Predictions of a model fitted to DFT for materials that may not exist (not calculations):

Compound	Symmetry	System	Functional	Remark	Result
AgAlMg2Po4(1 0 3) surface	No. 121	-	ML-DFT-r2SCAN	-	ionization energy 5.17 eV
barium tritelluride(1 0 1) surface	No. 113	-	ML-DFT-r2SCAN	-	C adsorption energy (r2SCAN) 4.45 eV
F6LiMoRb2	No. 225	-	ML-r2SCAN+U	-	hole eff. mass 10.6 m_e
TiN(001) on YVO4(100) (zircon structure)	-	-	ML-r2SCAN+rVV10	this method failed a lab check	ideal work of separation (W_sep) 0.93 J/m^2
Ga27.7Ti7.1Mg4.7O60.5 glass	-	-	ML-r2SCAN+rVV10	a learned potential made the glass	dens. 4.72 g cm⁻³
ordered Zr0.8Hf0.2N	No. 139	-	ML-DFT-r2SCAN	without LO-TO splitting	ω_max(Γ) 543 1/cm
B12H18N2Na2(10-10) surface	No. 164	from the bulk band edges	ML-r2SCAN+rVV10	-	ionization energy 6.93 eV
Cs8K4Ge16Pd3Se	Pmmn	(001) surface	ML-DFT-r2SCAN	-	ionization energy 1.96 eV
BaCr/a-HfSiO4 interface	-	-	ML-DFT-r2SCAN	a learned potential made the glass	work of adhesion Wad for rigid separation 2.32 J/m^2
BaHf0.5Ge0.5O3/Ba0.5Pb0.5Sn0.5Ti0.5O3 on BaZr0.25Ti0.75O3(001)	-	-	an ML model of a dielectric-dependent hybrid+SOC	this method failed a lab check	CBM of Ba0.5Pb0.5Sn0.5Ti0.5O3 relative to BaHf0.5Ge0.5O3 -1.62 eV
Fm-3m HgF2(110) on a P-3m1 CaCd2As2(0001) substrate	-	-	ML-r2SCAN+rVV10	this method failed a lab check	separation work 1.49 J/m^2
AsK2P2	No. 70	K-site vacancy, in the growth that favours it most	ML-r2SCAN+rVV10 with HSE06 band edges	further charges may be stable	defect formation energy E^f for a mid-gap Fermi level 0.71 eV
Bi2Ca2GdO12ScSr2	No. 156	at 300 K	ML-DFT-r2SCAN	-	phonon thermal conductivity of the isotopically pure crystal 2.46 W/(m K)
LaPtRh3(0 0 1) surface	No. 63	-	ML-DFT-r2SCAN	-	surface formation energy 1.84 J/m^2
LaSb3Y8	No. 82	neutral Y-site vacancy, Y-rich	ML-r2SCAN+rVV10	-	energy of formation 0.92 eV
F5GaZr	No. 14	-	ML-DFT-r2SCAN	-	hole eff. mass 3.02 m_e
CoCr4MgS8	No. 216	-	ML-DFT-r2SCAN	without LO-TO splitting	ω_max(Γ) 387 1/cm
C2/m Al2O3(100) on a Pm-3m CsBr(110) substrate	-	-	ML-r2SCAN+rVV10	this method failed a lab check	separation work 0.32 J/m^2
HfNb/a-SiO2 interface	-	-	ML-DFT-r2SCAN	a learned potential made the glass	work of adhesion Wad for rigid separation 3.03 J/m^2
InAs0.875Sb0.125/In0.4375Al0.5625P0.4375Sb0.5625 on InP0.8125Sb0.1875(001)	-	-	ML-HSE06+SOC	this method failed a lab check	VBM of InAs0.875Sb0.125 relative to In0.4375Al0.5625P0.4375Sb0.5625 0.13 eV
C4CoLu3	No. 71	-	ML-DFT-r2SCAN	-	estimated bandgap 0.00 eV
amorphous SiO2/HfO2 stack with an oxide layer whose cations are 50% barium and 50% strontium	-	-	ML-DFT-r2SCAN	a learned potential made the glass; this method failed a lab check; the HfO2 is largely crystalline	ΔVT -1.289 V
In0.375Ga0.625As/In0.375Ga0.625As0.75Sb0.25 on InP(001)	-	-	ML-HSE06+SOC	this method failed a lab check	CBM of In0.375Ga0.625As0.75Sb0.25 relative to In0.375Ga0.625As 0.10 eV
Co2Ni6Y3(1 1 0) surface	No. 229	-	ML-DFT-r2SCAN	-	N adsorption energy (r2SCAN) -2.21 eV